{"compound": "BaZrGe3O9", "space_group": "P-6c2", "method": "ML-HSE06", "ε∞": 2.97}
{"compound": "amorphous silicon calcium zirconium oxynitride (Ca/(Si+Ca+Zr) = 0.07, Zr/(Si+Ca+Zr) = 0.05, N/(N+O) = 0.44)", "method": "ML-r²SCAN with HSE06's shift", "remark": "a learned potential made the glass; this method failed a lab check", "estimated Tauc gap [eV]": 4.18}
{"compound": "amorphous Hf0.57Te0.43", "method": "ML-r²SCAN+rVV10", "remark": "a learned potential made the glass", "per-atom formation energy [eV per atom]": -0.53}
{"compound": "tetragonal ThOTe(001)/orthorhombic BaTiO3(010)", "method": "ML-r²SCAN+rVV10", "remark": "this method failed a lab check", "interface separation energy [J/m²]": 0.40}